Calculated results with some random noise added

Within approximate r2SCAN meta-GGA, Fe interstitial migration in θ-Al2O3 (C2/m, #12) (q=+3, unpaired electrons: 5) is found to have a migration barrier along [0 1 0] of 0.25 eV. In migration by the interstitial mechanism in Ga2O3 (C2/m) (β-phase, charge +3) was studied in approximate HSE06 hybrid DFT (remark: In r2SCAN a form with the displaced host atom further from the guest, or the host further rearranged, lies up to 0.2 eV below the lowest compact form), where its migration barrier along [0 1 0] equals 0.65 eV. Within approximate r2SCAN meta-GGA, Ga migration by the interstitial mechanism in BeO (P63mc) (wurtzite, charge +3) is found to have a migration barrier in the (0 0 1) plane of 2.26 eV. Within approximate HSE06 hybrid DFT, Ga migration by the interstitial mechanism in HfZrO4 (Pc) (ordered ferroelectric, charge +1) is found to have a migration barrier along [1 0 0] of 1.56 eV.